Learned estimates of DFT results for possibly hypothetical materials (not calculations)

Calculations on F on S's site in AlPS4 (P-42c) (in the growth that favours it most) with ML-r2SCAN+rVV10 with HSE06 band edges (remark: further charges may be stable) yield a formation energy with Fermi level in mid gap of 1.69 eV.
Calculations on the point defect P(S) in rhombohedral AgDyS2 (#166) (growth conditions most conducive to defect formation) with ML-r2SCAN+rVV10 with HSE06 band edges (remark: further charges may be stable) yield a formation energy with Fermi level in mid gap of 2.30 eV.
With an ML model of the study of a defect (r2SCAN, against HSE06's band edges), we obtain for interstitial H in Ag2Al2TeS3 (C2) (remark: further charges may be stable) a defect's formation energy in mid-gap, under the growth that favours it of 1.57 eV.
With ML-r2SCAN+rVV10 with HSE06 band edges, we obtain for the point defect Va(Al) in monoclinic RaAl2Cl8 (#13) (growth conditions most conducive to defect formation) (remark: further charges may be stable) a formation energy with Fermi level in mid gap of 1.92 eV.
Calculations on the point defect F(O) in trigonal InGeO3 (#162) (growth conditions most conducive to defect formation) with ML-r2SCAN with HSE06 band edges (remark: further charges may be stable) yield a formation energy with Fermi level in mid gap of -0.13 eV.
With ML-r2SCAN with HSE06 band edges, we obtain for the point defect O(F) in rhombohedral ZnRhF6 (#148) (growth conditions most conducive to defect formation) (remark: further charges may be stable) a formation energy with Fermi level in mid gap of 1.53 eV.
With an ML model of the study of a defect (r2SCAN+rVV10, against HSE06's band edges), we obtain for interstitial H in Cd4Sn4Te7Se (Fdd2) (remark: further charges may be stable) a defect's formation energy in mid-gap, under the growth that favours it of 1.50 eV.
With ML-r2SCAN with HSE06 band edges, we obtain for the point defect N(Ge) in monoclinic BaGe(PO4)2 (#12) (growth conditions most conducive to defect formation) (remark: further charges may be stable) a formation energy with Fermi level in mid gap of 5.03 eV.